Surrogate-model predictions

{"formula": "rhombohedral AlLaO3", "case": "Sn replacing La next to a Mn interstitial (Sn_La–Mn_i)", "xc": "ML-predicted HSE06", "remark": "shallow levels aren't counted", "transition level below conduction band (+1/0) [eV]": 1.69}
{"formula": "hexagonal La2O3", "case": "C replacing O next to a Fe interstitial (C_O–Fe_i)", "xc": "ML-predicted HSE06", "remark": "shallow levels aren't counted", "transition level below conduction band (+7/+6) [eV]": 3.18}
{"formula": "zinc-blende AsGa", "case": "K replacing Ga next to Te replacing As (K_Ga–Te_As)", "xc": "ML-predicted HSE06", "remark": "shallow levels aren't counted", "transition level below conduction band (0/-1) [eV]": 1.04}
{"formula": "2H-Se2W", "case": "La replacing W next to O replacing Se (La_W–O_Se)", "xc": "estimated HSE06", "remark": "shallow levels aren't counted", "transition level below conduction band (+1/0) [eV]": 1.36}
{"formula": "alpha-quartz O2Si", "sg": "P3221, no. 154", "case": "Hf replacing Si next to Li replacing Si (Hf_Si–Li_Si)", "xc": "ML-estimated HSE06", "remark": "shallow levels aren't counted", "transition level below conduction band (+1/0) [eV]": 6.21}
{"formula": "2H-AlN", "case": "In replacing Al next to Y replacing Al (In_Al–Y_Al)", "xc": "surrogate HSE06", "remark": "shallow levels aren't counted", "transition level below conduction band (+1/0) [eV]": 5.47}
{"formula": "monoclinic HfO2", "sg": "P21/c", "case": "K on Hf's site next to P on O's site", "xc": "surrogate HSE06", "remark": "shallow levels aren't counted", "transition level below conduction band (+2/0) [eV]": 3.2}
{"formula": "bixbyite In2O3", "sg": "Ia-3, no. 206", "case": "Be replacing In next to a Ni interstitial (Be_In–Ni_i)", "xc": "estimated HSE06", "remark": "shallow levels aren't counted", "transition level below conduction band (+2/+1) [eV]": 2.35}
{"formula": "β-Ga2O3", "sg": "C2/m, no. 12", "case": "F interstitial next to a N interstitial (F_i–N_i)", "xc": "surrogate HSE06", "remark": "shallow levels aren't counted", "transition level below conduction band (+2/+1) [eV]": 3.51}
{"formula": "wurtzite OZn", "case": "Fe replacing Zn next to a H interstitial (Fe_Zn–H_i)", "xc": "estimated HSE06", "remark": "shallow levels aren't counted", "transition level below conduction band (+2/+1) [eV]": 1.5}
{"formula": "4H-CSi", "case": "Be replacing Si next to F replacing Si (Be_Si–F_Si)", "xc": "estimated HSE06", "remark": "shallow levels aren't counted", "transition level below conduction band (+1/0) [eV]": 2}
{"formula": "BN", "sg": "F-43m, no. 216", "case": "Si replacing B next to a Ni interstitial (Si_B–Ni_i)", "xc": "ML-predicted HSE06", "remark": "shallow levels aren't counted", "transition level below conduction band (+2/+1) [eV]": 3.81}